{"formula": "Sr3Ca4As2O4", "sg": "I4/mmm", "xc": "ML-HSE06", "formation energy [eV per atom]": -2.30}